Machine-learning estimates, not calculations

α-quartz SiO2 in P3221, Te substituting for O beside a Ge atom occupying a Si site
functional: ML-HSE06
remark: shallow levels aren't counted
transition level above valence band (+1/0): 1.96 eV

3C-SiC, nearest-neighbor pair of S in place of one C atom and N in place of one Si atom
functional: ML-HSE06
remark: shallow levels aren't counted
E(+3/+2) − E_VBM: 0.29 eV

monoclinic HfO2 in P21/c, niobium substituting for hafnium next to tantalum at a hafnium site
functional: ML-predicted HSE06
remark: shallow levels aren't counted
thermodynamic charge transition level (+2/+1) from the valence band: 3.55 eV

β-Ga2O3, first-neighbour pair formed by the Li interstitial and O at an interstitial site
functional: ML-estimated HSE06
remark: shallow levels aren't counted
position of the +1/-1 level above the VBM: 2.61 eV

wurtzite AlN in P63mc, As atom occupying a N site next to a Be_Al substitution
functional: surrogate HSE06
remark: shallow levels aren't counted
ε(+1/0) referenced to the valence band edge: 1.56 eV

diamond cubic Si in Fd-3m, vanadium (V, which isn't a vacancy) on Si's site next to Zn on Si's site
functional: ML-estimated HSE06
remark: shallow levels aren't counted
trap level E_t − E_v (0/+): 0.01 eV

α-Al2O3, Ga on Al's site next to Li on Al's site
functional: ML-predicted HSE06
remark: shallow levels aren't counted
-1/-2 level relative to the VBM: 1.5 eV

monoclinic ZrO2 in P21/c, K_i interstitial beside Ga in place of one O atom
functional: estimated HSE06
remark: shallow levels aren't counted
ε(0/-1) − E_V: 3.92 eV

wurtzite GaN, C on N's site next to interstitial Fe
functional: estimated HSE06
remark: shallow levels aren't counted
transition level for +3/+2 relative to the VBM: 0.21 eV